Estimated by a model fitted to DFT

- Pm-3m BaSnO3(110) on F-43m CdSe(110): ML-estimated r²SCAN+rVV10 ideal work of separation (W_sep) 1.18 J/m^2
- Cu2HgSiS4(110) (Pmn21) with a ScN(100) (Fm-3m) overlayer: ML-estimated r²SCAN+rVV10 ideal work of separation (W_sep) 0.54 J/m^2
- Ni3Ge(110) (Pm-3m) with a NiSi(001) (Pnma) overlayer: ML-estimated r²SCAN+rVV10 ideal work of separation (W_sep) 4.27 J/m^2
- Ti2AlC(0001) (P63/mmc) with a CoSi(111) (P213) overlayer: ML-estimated r²SCAN+rVV10 ideal work of separation (W_sep) 5.07 J/m^2